formula; symmetry; case; method; remark; transition level above valence band (+1/0) [eV]
monoclinic SrLu2B4O10; P2_1/c; Zn substitutional on Lu; ML-DD-RSH-CAM; further charges may be stable; 1.2
hexagonal BaSnSi3O9; P-6c2; Sb substitutional on Sn; ML-HSE06; further charges may be stable; 4.5
La2O3; C2/m; Mg on La's site; ML-DD-RSH-CAM; further charges may be stable; 1.6
triclinic Ba3Bi2V3O14; P-1; H interstitial; ML-DD-RSH-CAM; further charges may be stable; 1.6
triclinic La4Hf3O12; P-1; missing O atom; ML-HSE06; further charges may be stable; 4.4
La3GaO6; R-3; interstitial O; ML-HSE06; further charges may be stable; 0.7
monoclinic MgGeO3; C2/c; Sb substitutional on Ge; ML-DD-RSH-CAM; further charges may be stable; 4.7
BaZnOS; Pca21; Ba vacancy; ML-HSE06; further charges may be stable; 0.4
rhombohedral ScMoN3; R3c; Mo interstitial; ML-r²SCAN with HSE06 band edges; further charges may be stable; 2.3
triclinic KLi3SiO4; P1; O interstitial; ML-r²SCAN with HSE06 band edges; further charges may be stable; 0.9
natrotantite (Na2Ta4O11); -; Mg substitutional on Na; ML-HSE06; further charges may be stable; 4.8
orthorhombic AgZnVO4; Pnma; missing vanadium atom; ML-r²SCAN with HSE06 band edges; further charges may be stable; 1.0